At the ML-r2SCAN+rVV10 with HSE06 band edges level, the PdBi2/1L-GaTe contact (remark: this method failed a lab check) shows an n-type SBH of 0.38 eV.

According to ML-DFT-r2SCAN, the SnNaF5 (100) surface [#15] has an O adsorption energy (r2SCAN) of 3.73 eV.

According to ML-r2SCAN and r2SCAN+rVV10, Th6Si2Sb2Te15S9 [P2/m] has a total (electronic + ionic) dielectric constant of 16.6.

At the ML-DFT-r2SCAN level, Bi8Te4Ir3Pd3 [#12] shows a shear modulus G of 31.8 GPa.

At the ML-DFT-r2SCAN level, Ga5P3Se3 [#25] (remark: without LO-TO splitting) shows a maximum zone-center phonon frequency (no LO-TO splitting) of 384 cm-1.

According to ML-r2SCAN with HSE06's shift, Ge0.32Zn0.26W0.22Si0.2O1.96 glass (remark: a learned potential made the glass; this method failed a lab check) has a predicted optical band gap E_g from the Tauc plot of 4.54 eV.

According to an ML model of the study of a defect (r2SCAN, against HSE06's band edges, with one trapped carrier's self-interaction removed), a substitutional Br impurity at the Se site (Br_Se) in Be2ZnSe3 [#9] (remark: further charges may be stable) has a ΔE_f of the defect at midgap under optimal growth conditions for its formation of 0.84 eV.

According to ML-DFT-r2SCAN, an isolated Ca solute atom in zinc (Zn) [#225] has an enthalpy of solution from the pure element of -0.03 eV.

According to ML-DFT-r2SCAN, La3Pt13B2 [P6/mmm] has a plasma frequency ω_p of 3.42 eV.

At the ML-HSE06 + spin-orbit coupling level, the HgCdSe (18.75% Hg)/AlSb interface on a (001) GaSb substrate (remark: this method failed a lab check) shows a conduction band discontinuity ΔE_c (positive if higher in the second layer) of 1.44 eV.

At the ML-DFT-HSE06 level, In2Hf3Lu2O12 [#12] shows an electronic dielectric constant of 3.91.

At the ML-DFT-r2SCAN level, the AgSiBO4 (103) surface [#82] shows a VBM depth below vacuum of 6.45 eV.

According to ML-DFT-r2SCAN, RhSr2Si3 [#25] has a plasma frequency ω_p of 3.34 eV.

According to ML-r2SCAN+rVV10 with HSE06 band edges, hexagonal AlN (11-20) deposited on tetragonal MgGeAs2 (110) has a valence band discontinuity ΔE_v (positive if higher in the film) of -2.13 eV.

At the ML-DFT-HSE06 level, the (001) facet of copper tungstate (CuWO4) [#14] (from the bulk band edges) shows a VBM depth below vacuum of 8.31 eV.

According to ML-r2SCAN+U, FeLiCs2F6 [#11] (remark: without LO-TO splitting) has a maximum zone-center phonon frequency (no LO-TO splitting) of 572 cm-1.